ML estimates:

Y0.5Bi0.5Al0.25In0.75O3/LaAl0.25Lu0.75O3 on K0.5Ag0.5NbO3(001) by an ML model of a dielectric-dependent hybrid with spin–orbit coupling (remark: this method failed a lab check) -> VBM of Y$_{0.5}$Bi$_{0.5}$Al$_{0.25}$In$_{0.75}$O$_3$ relative to LaAl$_{0.25}$Lu$_{0.75}$O$_3$ 0.45 eV
SrHfO$_3$–CaSnO$_3$ heterointerface, pseudomorphic on Ba$_{0.5}$Pb$_{0.5}$TiO$_3$(001) by an ML model of a dielectric-dependent hybrid with spin–orbit coupling (remark: this method failed a lab check) -> VBM of SrHfO$_3$ relative to CaSnO$_3$ 0.31 eV
Ca$_{0.5}$Pb$_{0.5}$HfO$_3$–BaSnO$_3$ heterointerface, pseudomorphic on PrScO$_3$(001) by an ML model of a dielectric-dependent hybrid with spin–orbit coupling (remark: this method failed a lab check) -> VBM of Ca$_{0.5}$Pb$_{0.5}$HfO$_3$ relative to BaSnO$_3$ 1.68 eV
K$_{0.5}$Ag$_{0.5}$Ta$_{0.5}$Nb$_{0.5}$O$_3$–K$_{0.5}$Na$_{0.5}$NbO$_3$ heterointerface, pseudomorphic on PbTiO$_3$(001) by an ML model of a dielectric-dependent hybrid with spin–orbit coupling (remark: this method failed a lab check) -> VBM of K$_{0.5}$Ag$_{0.5}$Ta$_{0.5}$Nb$_{0.5}$O$_3$ relative to K$_{0.5}$Na$_{0.5}$NbO$_3$ 0.28 eV
β-Al$_{1.5}$In$_{0.25}$Ga$_{0.25}$O$_3$–β-Al$_{0.5}$In$_{0.25}$Ga$_{1.25}$O$_3$ heterointerface, pseudomorphic on β-Al$_{0.5}$In$_{0.5}$GaO$_3$(−201) by an ML model of a dielectric-dependent hybrid with spin–orbit coupling (remark: this method failed a lab check) -> VBM of β-Al$_{1.5}$In$_{0.25}$Ga$_{0.25}$O$_3$ relative to β-Al$_{0.5}$In$_{0.25}$Ga$_{1.25}$O$_3$ -0.34 eV
La$_{0.5}$Y$_{0.5}$Al$_{0.5}$Sc$_{0.5}$O$_3$–SrHf$_{0.25}$Ti$_{0.75}$O$_3$ heterointerface, pseudomorphic on LSAT(001) by an ML model of a dielectric-dependent hybrid with spin–orbit coupling (remark: this method failed a lab check) -> VBM of La$_{0.5}$Y$_{0.5}$Al$_{0.5}$Sc$_{0.5}$O$_3$ relative to SrHf$_{0.25}$Ti$_{0.75}$O$_3$ -0.07 eV
LaYO$_3$–BiLuO$_3$ heterointerface, pseudomorphic on BaSnO$_3$(001) by an ML model of a dielectric-dependent hybrid with spin–orbit coupling (remark: this method failed a lab check) -> VBM of LaYO$_3$ relative to BiLuO$_3$ -0.92 eV
LaScO$_3$–La$_{0.5}$Y$_{0.5}$LuO$_3$ heterointerface, pseudomorphic on PrScO$_3$(001) by an ML model of a dielectric-dependent hybrid with spin–orbit coupling (remark: this method failed a lab check) -> VBM of LaScO$_3$ relative to La$_{0.5}$Y$_{0.5}$LuO$_3$ -0.47 eV